Surrogate-model predictions for known or invented materials (not calculations):

| Compound | Symmetry | Method | States at Fermi level with spin-orbit coupling [per eV per atom] |
|---|---|---|---|
| titanium tantalum germanide Ti6TaGe5 | No. 71 | ML-r2SCAN meta-GGA | 0.635 |
| intermetallic Ta3Ga | No. 123 | ML-r2SCAN meta-GGA | 0.474 |